Machine-learning estimates, not calculations

Task: estimate the ML-predicted r²SCAN+rVV10 result for Ir(111) [Fm-3m]/W(100) [Pm-3n].
Answer: work of separation per unit area 6.26 J m⁻²